Machine-learned estimates follow: all values approximate what the named method would give, and none is a calculation or measurement. Some random noise has been added.

The E_bind (neutral pair from neutral constituents, > 0 is attractive) that ML-estimated HSE assigns to a H substitutional on As complexed with the vanadium interstitial in cubic BAs (F-43m, #216) is 3.22 eV.
The ML-estimated HSE value of the binding energy (positive if they attract) (between neutral defects) for interstitial O next to interstitial Zr in 2H-WS2 (P63/mmc) is 1.7 eV.
Our ML-estimated HSE estimate of the complex binding energy (neutral defects, isolated defects minus complex) for an Al interstitial paired with a Li substitutional on W in 2H-WSe2 is 3.39 eV.
In the ML-estimated HSE description of the complex formed by Al on the Ga site and Hf on the Ga site (Al_{Ga}–Hf_{Ga}) in 3C-gallium(III) phosphide, the binding energy E_b (neutral pair from neutral constituents, positive if bound) is 0.7 eV.
ML-estimated HSE E_b for neutral pair from neutral constituents (> 0 is attractive) for a pair made of Ru in an interstitial position and a Li dopant on a Ti site in anatase titanium dioxide (No. 141): 4.60 eV.
For the complex binding energy (positive means attraction) for neutral pair from neutral constituents for the manganese-manganese pair (Mn$_{\mathrm{W}}$–Mn$_{\mathrm{i}}$) in 2H-WS$_{2}$, the ML-estimated HSE value is 1.8 eV.
Q: What is the ML-estimated HSE binding energy (positive if they attract) (between neutral defects) for a vacancy on the S sublattice next to B at an interstitial site in zinc-blende ZnS (F-43m)? A: about 3.65 eV.
The ML-estimated HSE value of the E_b (neutral pair from neutral constituents, isolated defects minus complex) for a pair made of oxygen on the sulfur site and antimony on the sulfur site in 2H-molybdenum disulfide is -0.1 eV.
What does ML-estimated HSE give for the binding energy (positive if they attract) (between neutral defects) of a lithium–niobium defect pair (Li(i)–Nb(i)) in alpha-Al2O3 (R-3c)? 0.6 eV.
Estimated binding energy (energy cost of separating the pair) for neutral defects for the Sn_Si–C_O pair in hafnium(IV) silicate (HfSiO4) (I41/amd) (ML-estimated HSE): about 0.8 eV.
Turning to a nearest-neighbor Li_In–Hᵢ pair in bixbyite In₂O₃ (Ia3̄, no. 206), the ML-estimated HSE pairing energy (positive = bound) for neutral defects amounts to 3.12 eV.
Here the association energy for neutral defects (positive if bound) for Ge on Cu's site next to interstitial S in Cu2O (Pn-3m) is given by ML-estimated HSE as 1.51 eV.
Entry for a H-for-S substitution paired with Cr at an interstitial site in zinc-blende ZnS (F-43m, #216): ML-estimated HSE binding energy (neutral pair from neutral constituents, > 0 is attractive) = 2.6 eV.
If ML-estimated HSE is used for a defect pair of Zn at an interstitial site and an Y atom occupying an Al lattice site (Zn_i–Y_Al) in theta-Al2O3, the resulting binding energy (neutral defects, energy cost of separating the pair) is 0.5 eV.
